Surrogate-model predictions.

## MgAu2S2 (space group P41212)
ML-r²SCAN+rVV10 results
widest phonon gap: 50 cm-1

## LiSrP3O6N3H3 (space group C2/m, No. 12)
ML-r2SCAN results
strongest infrared line: 1665 cm-1